Estimates for ideal, clean interfaces

Crystal, Theory, Remark, Ideal work of separation (W_sep) [J/m²]
Cu(100)/KAlF4(001), ML-predicted r2SCAN+rVV10, this method failed a lab check: work of separation, 0.18
P4/nmm LaSF(101) on Pnma SrHfO3(010), ML-predicted r2SCAN+rVV10, -, 1.32
Ti3AlN(110)/PdHg(101), ML-predicted r2SCAN+rVV10, -, 3.36
YPt2(111)/MoP(10-10), ML-predicted r2SCAN+rVV10, -, 3.03